Estimates, from a fitted model

For each compound: ML-estimated unit-cell parameter c [ångströms]; ML-estimated Debye temperature θ_D [K]; ML-estimated bulk modulus B [gigapascals]; ML-estimated polycrystalline shear modulus [gigapascals]
SrFeNi (P-62m, hexagonal): 7.0 220 52 20.6
BaMgO3 (P63/mmc): 10.0 380 93 47.1
Y4Ge2S3O7 (I41/amd, tetragonal): 9.8 420 114 55
LaZnAg (P-62m): 3.75 180 56 16.8
Na14Cr2N8O (P-3, trigonal): 7.1 420 48.3 25.8
La3FeAlO7 (P63, hexagonal): 7.9 400 128 50
Bi4Se2.7S0.3 (R-3m): 46.9 160 45.5 19.0
TlTbNi (P-62m, hexagonal): 3.68 210 88 33.4
Y2Pd2Cd (P4/mbm, tetragonal): 3.85 230 84 29.7
Li0.02Ag0.98GaSe2 (I-42d, tetragonal): 11.2 200 52 17.3
CsF10Sc3 (P63mc, hexagonal): 9.0 380 53 32.9
Tb5MnPb3 (P63/mcm): 6.8 190 64 33.6
TbGe2Ir2 (I4/mmm, tetragonal): 10.5 280 159 65
La0.7Cd0.3Cu2 (P6/mmm, hexagonal): 5.7 230 73 25.1
KAl3 (I-4m2, tetragonal): 12.8 360 38.6 22.5
Ge0.36Sn0.64Bi2Te4 (R-3m): 39.8 150 35.3 18.9
CrSbF6 (I4/mmm, tetragonal): 14.5 290 15.8 20.6
Ce3Pr(InP)8 (I4/mmm): 23.0 260 65 35.6
Ba3Mo2CuO9 (P63/mmc): 14.2 350 105 45.3
CsCSO3F3 (R-3, rhombohedral): 15.2 160 9.1 4.89
LaBa2Cu3O6 (P4/mmm): 11.9 340 89 48.1
CeNi1.72Bi1.2As0.8 (I4/mmm, tetragonal): 11.5 220 83 36.7
Gd0.63Yb0.1Tb0.018Dy0.002Fe0.25VO4 (I41/amd): 7.7 400 123 43.3
TiFInN (P-3m1, trigonal): 12.6 340 87 46.8
SrNdP2Cu (P3m1, trigonal): 8.8 320 68 42.9
KCa3Si2O9 (P63/mmc, hexagonal): 11.4 530 90 45.4
Cr2Au (P63/mmc, hexagonal): 7.4 320 154 67
BaNaVF6 (P42/mnm): 8.4 320 47.5 21.8
La3Fe4Cl (I4/mcm, tetragonal): 11.2 220 61 22.9
Rb6InTe4I (P63mc): 9.6 120 14.4 6.8
SmMgPO (P4/nmm, tetragonal): 15.6 420 97 59
BaLiHf2F11 (I4/m, tetragonal): 11.3 270 45.3 23.8